compound & symmetry & functional & E$_{form}$ [eV/atom] \\
\hline
Ni2V2O7 & P21/c & ML-r2SCAN & -2.05 \\
Ru$_4$S$_7$Se & R-3, no. 148 & ML-r2SCAN+rVV10 & -0.65 \\